# Approximate values from a learned model

formula	symmetry	theory	estimated band gap [eV]
ZrSi₂O₆	Fmm2	ML-DD-r2SCANH with spin-orbit coupling	9.16
Cs2Rb4LiYCd4F18	P21/c	ML-HSE06	6.08
Ga₄GeC₄	P6₃mc	ML-HSE06	1.36
CaTiSiO5	C2/c	ML-DD-RSH-CAM with spin-orbit coupling	6.18
Ag₂CuMgF₆	P2₁/c	ML-HSE06	3.85
KGaTi₂O₆	C2/c	ML-DD-RSH-CAM with spin-orbit coupling	7.23
Na₃AlN₁₂	P4₂/nbc	ML-DD-r2SCANH with spin-orbit coupling	6.66
Cs₂MgOF₂	Cmcm	ML-GW (G₀W₀@HSE06)	6.19